{"compound": "Ba4CoO6", "space_group": "R-3c", "method": "ML-GGA-PBEsol", "estimated band gap [eV]": 0.1}
{"compound": "WO2", "space_group": "P63/mmc", "system": "(10-12) surface", "method": "ML-r²SCAN+D4", "ionization energy [eV]": 4.9}
{"compound": "Zn5O4S", "space_group": "I-4m2", "method": "ML-r²SCAN+rVV10", "mean electron mass [m_e]": 0.20}
{"compound": "Pm-3m Ti3AlN(100) on Pm-3m SrTiO3(100)", "method": "ML-r²SCAN+rVV10 with HSE06 band edges", "remark": "this method failed a lab check", "electron barrier [eV]": 0.3}